Values estimated by a neural network for known or invented materials.

According to ML-r2SCAN, Ta4CdIn3Pt18W2 (#1) has a DOS at EF with SOC of 0.383 per eV per atom.

At the ML-r2SCAN level, Mg8As3Rh10Pb2 (I4/m) shows a second-order elastic constant C66 of 55.4 GPa.

At the ML-r2SCAN level, ErNiIn (#189) shows a Ranganathan–Ostoja-Starzewski anisotropy index of 1.51.

According to ML-r2SCAN, Ru4HfAs2 (Pbam) has a volume dependence of the magnetic moment, ∂ln m/∂ln V of 4.67.

According to ML-r2SCAN, LiSb3O8 (#8) has a magnitude of the piezoelectric charge constant under hydrostatic pressure of 1.50 pC/N.

At the ML-r2SCAN+rVV10 level, BaCaN (R3m) shows a Debye temperature (ΘD) of 178 K.

At the ML-r2SCAN0 level, LiCa7(O2)8 (#1) shows a predicted lowest direct bandgap of 4.57 eV.

According to ML-HSE06, CrV5(TiO4)6 (#1) has a predicted lowest direct bandgap of 1.73 eV.